Estimates for ideal, clean interfaces

Na$_{3}$OCl (110)/MgF$_{2}$ (100) interface by estimated r2SCAN+rVV10 => work of separation 0.3 J/m2
Co$_{2}$Al$_{9}$ (001)/Cr$_{3}$C$_{2}$ (001) interface by estimated r2SCAN+rVV10 => work of separation 4.3 J/m2
Cu (001) deposited on orthorhombic perovskite-type LaInO$_{3}$ (001) by estimated r2SCAN+rVV10 (remark: this method failed a lab check: a work of adhesion's change between two substrates) => work of separation 1.5 J/m2
P63/mmc MoS2(0001) on P63/mmc Zr2N2S(0001) by estimated r2SCAN+rVV10 => work of separation 0.4 J/m2
P2/c InNbO4(010) on Fmmm Cs2P3(001) by estimated r2SCAN+rVV10 => work of separation 0.3 J/m2
Pnnm Zr2Se(100) on Pm-3m VRh3(110) by estimated r2SCAN+rVV10 => work of separation 3.1 J/m2
Cu$_{2}$SnTe$_{3}$ (010)/Mg (0001) interface by estimated r2SCAN+rVV10 => work of separation 0.8 J/m2
Sr$_{2}$Nb$_{5}$O$_{9}$ (001)/NbAs (001) interface by estimated r2SCAN+rVV10 => work of separation 2.5 J/m2
Mo$_{3}$Si (110)/SiO$_{2}$ (100) [P4$_{1}$2$_{1}$2] interface by estimated r2SCAN+rVV10 (remark: this method failed a lab check: work of separation) => work of separation 3.1 J/m2
Au (001) deposited on MnP-type NiSi (210) by estimated r2SCAN+rVV10 (remark: this method has passed no lab check, and failed one on pairs that react) => work of separation 2.7 J/m2
PdSi (011)/SnO$_{2}$ (101) interface by estimated r2SCAN+rVV10 (remark: this method failed a lab check: work of separation) => work of separation 2.1 J/m2
LaMg (110)/Sb$_{2}$AsS$_{2}$ (20$\bar{1}$) interface by estimated r2SCAN+rVV10 (remark: this method failed a lab check: work of separation) => work of separation 1.6 J/m2
Im-3m Li(110) on Pm-3m HoTl(100) by estimated r2SCAN+rVV10 => work of separation 1.7 J/m2
ZrTe$_{5}$ (010)/AgCd$_{2}$GaS$_{4}$ (010) interface by estimated r2SCAN+rVV10 (remark: this method failed a lab check: work of separation) => work of separation 0.3 J/m2
Pd (001) deposited on N-terminated antiperovskite-type Ti$_{3}$AlN (001) by estimated r2SCAN+rVV10 (remark: this method has passed no lab check, and failed one on pairs that react) => work of separation 4.1 J/m2
Pd (100)/Cu$_{2}$SnTe$_{3}$ (121) interface by estimated r2SCAN+rVV10 => work of separation 2.5 J/m2
ZrGe$_{2}$ (010)/V$_{3}$Si (100) interface by estimated r2SCAN+rVV10 => work of separation 3.4 J/m2
LiZn (111)/RbNdSe$_{2}$ (0001) interface by estimated r2SCAN+rVV10 (remark: this method failed a lab check: work of separation) => work of separation 0.5 J/m2
SrPd$_{5}$ (10$\bar{1}$0)/SrS (100) interface by estimated r2SCAN+rVV10 (remark: this method failed a lab check: work of separation) => work of separation 1.3 J/m2
P4/nmm PrOI(001) on P-3m1 BaMg2Sb2(0001) by estimated r2SCAN+rVV10 => work of separation 0.2 J/m2
TiTc (111)/CaF$_{2}$ (110) interface by estimated r2SCAN+rVV10 (remark: this method failed a lab check: work of separation) => work of separation 1.2 J/m2
Cmcm SrSn(001) on Fddd TiGe2(111) by estimated r2SCAN+rVV10 => work of separation 1.3 J/m2
Pt$_{2}$Ge (10$\bar{1}$0)/Ag$_{2}$BaSnS$_{4}$ (001) interface by estimated r2SCAN+rVV10 (remark: this method failed a lab check: work of separation) => work of separation 1.2 J/m2
Ce (001) deposited on CrB-type NbB (111) by estimated r2SCAN+rVV10 (remark: this method has passed no lab check, and failed one on pairs that react) => work of separation 3.2 J/m2